Surrogate-model predictions

1. P63/m Nb3Te4(10-10) on I4/m Nb5Te4(100): estimated r2SCAN+rVV10 work of separation 1.2 J/m²
2. cubic Rb2Se(110)/cubic Cu3TaS4(110) interface: estimated r2SCAN+rVV10 work of separation 1.2 J/m²
3. orthorhombic TaB(010)/cubic NiSi2(110) interface: estimated r2SCAN+rVV10 work of separation 4.2 J/m²
4. cubic Nb3Au(100)/hexagonal Lu(10-10) interface: estimated r2SCAN+rVV10 work of separation 3.7 J/m²